compound; symmetry; system; method; remark; result
TiO₂(101) [I4₁/amd]/trigonal AlPO₄(0001) heterointerface; -; -; ML-r²SCAN+rVV10 with HSE06 band edges; -; valence band offset (TiO₂ relative to AlPO₄) 0.3 eV
tetragonal TaTe₄(100)/trigonal BaZnO₂(0001) stack; -; -; ML-r²SCAN+rVV10 with HSE06 band edges; this method failed a lab check; electron injection barrier 2.1 eV
Ca₄Y₁₅Se₁₂S₁₅; Imm2; -; ML-HSE06; -; estimated bandgap energy 0.0 eV
amorphous SiO₂/HfO₂ interface modified by an oxide layer of 75 at.% Sr and 25 at.% Sm on a cation basis; -; -; ML-r2SCAN; "a learned potential made the glass; this method failed a lab check; the HfO2 is largely crystalline"; Vt shift -1.03 V
YGe on top of InAlP₂(001); -; -; ML-r2SCAN; -; interface energy -0.5 J/m^2
Y₆As₃P₂Te; C2/m; (311̄) slab; ML-r2SCAN; -; workfunction 3.4 eV
SiO₂(001) (α-cristobalite structure) covered by Ti(0001); -; -; ML-r²SCAN+rVV10; this method failed a lab check; work of separation 3.3 J/m^2
MgSrSn2As4; I-4; Li on Sr's site; ML-r²SCAN+rVV10 with HSE06 band edges; further charges may be stable; ε(0/1-) − Ev 0.0 eV